Estimated by a model fitted to DFT

NbTe₄ (100) (P4/mcc)/Nb₅B₆ (010) (Cmmm) was studied in surrogate r2SCAN+rVV10, where its work of interfacial separation equals 2.8 J/m2.
Within surrogate r2SCAN+rVV10, W₂C (101) (Pbcn)/HfO₂ (101) (P4₂/nmc) (remark: this method failed a lab check: work of separation) is found to have a work of interfacial separation of 2.2 J/m2.
Within surrogate r2SCAN+rVV10, TiH₂ (101) (I4/mmm)/CaCrO₄ (110) (I4₁/amd) (remark: this method failed a lab check: work of separation) is found to have a work of interfacial separation of 1.2 J/m2.
Within surrogate r2SCAN+rVV10, CaF₂ (110) (Fm3̄m)/PbS (100) (Fm3̄m) is found to have a work of interfacial separation of 0.4 J/m2.
I41md TaAs(001) on P63/mmc Dy(10-11) was studied in surrogate r2SCAN+rVV10, where its work of interfacial separation equals 3.5 J/m2.
Within surrogate r2SCAN+rVV10, Cu (111) (Fm3̄m)/NaTmS₂ (0001) (R3̄m) (remark: this method failed a lab check: work of separation) is found to have a work of interfacial separation of 0.4 J/m2.
Within surrogate r2SCAN+rVV10, HfMo₂ (110) (Fd3̄m)/CuAlS₂ (110) (I4̄2d) (remark: this method failed a lab check: work of separation) is found to have a work of interfacial separation of 2.8 J/m2.
Ni₃C (011̄2) (R3̄c)/NaNO₃ (0001) (R3̄c) was studied in surrogate r2SCAN+rVV10 (remark: this method failed a lab check: work of separation), where its work of interfacial separation equals 0.7 J/m2.
Within surrogate r2SCAN+rVV10, InGaP₂ (100) (P4̄m2) [zincblende (110)]/InSb (110) (F4̄3m) is found to have a work of interfacial separation of 0.6 J/m2.
VTc (100) (Pm3̄m)/YPo (100) (Fm3̄m) was studied in surrogate r2SCAN+rVV10, where its work of interfacial separation equals 2.3 J/m2.
I4/m Ta4N5(001) on I4/m Nb4N5(001) was studied in surrogate r2SCAN+rVV10, where its work of interfacial separation equals 2.9 J/m2.
Within surrogate r2SCAN+rVV10, P-3m1 HfTe2(0001) on I4/mmm VNi3(001) is found to have a work of interfacial separation of 1.5 J/m2.
Within surrogate r2SCAN+rVV10, Mo (111) (Im3̄m)/TiRe (111) (Pm3̄m) is found to have a work of interfacial separation of 8.1 J/m2.